Learned estimates of DFT results for materials that may not exist:

When PdPb2 on a Si(111) substrate, with Sb segregation is calculated with ML-r2SCAN with HSE06 band edges (remark: this method failed a lab check), the barrier height ΦBn is 0.50 eV.
We ran ML-r2SCAN with HSE06 band edges on Mo2N on a 3C-SiC(100) substrate (remark: this method failed a lab check) and found that its barrier height ΦBn is 0.55 eV.